Values estimated by a neural network for known or invented materials (not calculations)

Formula; Space group; Method; Electronic contribution to the polarizability [Å³ per formula unit]
CsB5O8; P21/c; ML-HSE06; 13.0
AgTa2NaO6; I4/mmm, No. 139; ML-HSE06; 16.0
CdGaBiTe2Se2; P1; ML-r2SCAN and r2SCAN+rVV10; 37.9
CdK2GeS4; I4/mmm, No. 139; ML-r2SCAN; 24.3